{"formula": "P-6m2 NbN(10-10) on I-42d ZnGeP2(110)", "xc": "ML-r2SCAN+rVV10 with HSE06 band edges", "remark": "this method failed a lab check", "hole barrier [eV]": 0.88}
{"formula": "R-3m MoB2(10-14) on I-42d SiO2(100)", "xc": "ML-r2SCAN+rVV10 with HSE06 band edges", "remark": "this method failed a lab check", "hole barrier [eV]": 4.57}